Estimates, from a fitted model

# ML-estimated enthalpy of formation from the elements [eV/atom]; ML-estimated bulk modulus [GPa]; ML-estimated Young's modulus [GPa]
TaMg₂ (#194) | 0.09, 81, 111
GdSn₂Zn₄ (#65) | -0.34, 66, 102
SmIr | -0.64, 119, 96
CsH₂ | -0.27, 8.6, 15.7
Sn₀.₉₉₇S₀.₉₇Se₀.₀₃ | -0.52, 34.7, 49.1
Na₃IrF₆ | -2.45, 45.1, 52
Mo₂P₃ | -0.61, 199, 276
In₃Se₄ (#166) | -0.61, 40.9, 44.8
Ce₂.₇Pr₀.₃InN₀.₉₂ (#221) | -0.95, 69, 99
CsSnI₂Cl | -1.22, 16.5, 20.9
NbSb | -0.38, 132, 178
PdCl4 (Cmmm) | -0.40, 16.1, 21.5
La₃MnCoS₇ | -1.87, 65, 78
CrIr | -0.18, 267, 435
Fe₂.₅Ge₀.₅O₄ | -1.71, 178, 157
PrSb₃O₉ (#14) | -2.07, 149, 181
CuO6 | -0.06, 14.9, 30.7
Nd₃Ti₂O₁₄ | -2.63, 113, 121
Ba₆Eu₂Ir₃Se₁₄ | -1.51, 52, 57
K₂Na₂AgIO₂ | -1.35, 26.5, 32.4
ZrH₂N₆ | -0.18, 33.3, 49.1
EuGa₂Ag₂Se₅ | -0.89, 44.0, 48.5
Mn₁₆Se₇ | -0.40, 63, 83
CrRhO₃ | -1.66, 226, 263